According to ML-r2SCAN, Ga$_{14}$Si$_3$Pt$_3$ (R3m) (remark: probably metallic, and in good metals electrons carry most of the heat) has an amorphous limit of the lattice thermal conductivity of 0.659 W/(m K).
At the ML-r2SCAN level, SrAgSbF (P4/nmm) shows an unscreened plasma energy of the conduction electrons of 3.83 eV.